Cu₂WO₄ (P1̄, No. 2), B interstitial | ML-r²SCAN with HSE06 band edges (remark: further charges may be stable) | (+/0) level relative to the valence band maximum: 1.42 eV
Y₁₆Al₅P₇Pd₂₈Pt₁₇ (R3̄m, No. 166) | ML-r2SCAN | formation enthalpy: -1.09 eV atom⁻¹
C₆H₁₂N₄O₆ (P2₁/c, No. 14) | ML-HSE06 | estimated band gap Eg: 4.74 eV
Fr₄GaSn₂I₃Cl₁₂ (P1̄, No. 2) | ML-r²SCAN+rVV10 | hole mass: 3.19 m_e
HfCo₄Rh(100) slab (F4̄3m, No. 216) | ML-RPBE | DFT-RPBE adsorption energy E_ads of H: -0.54 eV
Li₁₂Zn₄Cr₂SiN₁₂ (C2/m, No. 12) | ML-r2SCAN | hole mass: 1.58 m_e
Sr₄Ca₂Nb₃Ga₃N₁₂ (I4̄, No. 82) | ML-r2SCAN | formation enthalpy: -1.08 eV atom⁻¹
Pnma SrCO3(100) on Pnma SnS(100) | ML-r²SCAN+rVV10 with HSE06 band edges | valence-band offset (SrCO₃ minus SnS): -2.78 eV